| Compound | Symmetry | Functional | Lead of parallel spins over the best other order [meV per magnetic atom] |
|---|---|---|---|
| Ti4Ga3Fe3Ni9Os3 | Pmm2 | ML-DFT (r2SCAN) | -6 |